Machine-learning estimates, not calculations

Calculations on the tantalum–chromium complex (Ta_{Hf}–Crᵢ) in ferroelectric orthorhombic HfO₂ with ML-estimated HSE06 (remark: shallow levels aren't counted) yield a (0/-1) thermodynamic transition level above the valence band edge of 4.83 eV.
Calculations on the fluorine–cobalt complex (F_{Si}–Coᵢ) in 4H-CSi (P6₃mc) with ML-predicted HSE06 (remark: shallow levels aren't counted) yield a (0/-1) thermodynamic transition level above the valence band edge of 2.25 eV.
Calculations on P on O's site next to interstitial Fe in alpha-quartz GeO2 (P3121) with ML-HSE06 (remark: shallow levels aren't counted) yield a (0/-1) thermodynamic transition level above the valence band edge of 4.8 eV.